Machine-learning estimates, not calculations

We ran ML-estimated HSE06 on a vacancy of O next to interstitial Al in θ-Al2O3 in C2/m and found that its association energy for (V_{O}-Al_{i})⁻ from V_{O}⁰ + Al_{i}⁻ (energy cost of separating the pair) is 2.54 eV.

When Al on C's site next to In on C's site in 4H-SiC in P63mc is calculated with estimated HSE06 (remark: shallow levels aren't counted), the trap depth Ec − Et (−/2−) is 0.73 eV.

When H_{i}–Si_{i} in Si is calculated with ML-HSE06, the association energy for neutral defects (energy cost of separating the pair) is 2.33 eV.

When Ca_{Zr}–Cu_{i} in monoclinic ZrO2 in P2_1/c is calculated with estimated HSE06 (remark: shallow levels aren't counted), the donor ionization energy (+/0) is 4.27 eV.